Machine-learning estimates, not calculations

An oxygen interstitial beside scandium on the silicon site in 4H-SiC was studied in ML-HSE06, where its complex binding energy for total charge -3 equals -0.15 eV.
Within estimated HSE06, Sc substituting for Hf next to a single Fe atom replacing Hf in monoclinic HfO2 is found to have a binding energy associated with Fe_Hf(-1) + Sc_Hf(-1) → Fe_Hf–Sc_Hf(-2) of -0.17 eV.
Within ML-estimated HSE06, a vacancy on the Al site paired with a Na interstitial in α-Al2O3 is found to have a binding energy of the 0 complex of 2.26 eV.
Within estimated HSE06, a Sn_Ga substitution beside niobium at a gallium site in α-GaN is found to have a complex binding energy, Nb_Ga(0) + Sn_Ga(+1) → Nb_Ga–Sn_Ga(+1) of 0.11 eV.
Within ML-HSE06, S on N's site next to interstitial Cr in wurtzite AlN [P63mc] is found to have a binding energy (positive if they attract) (S_N(0) + Cr_i(-1) → S_N–Cr_i(-1)) of 0.9 eV.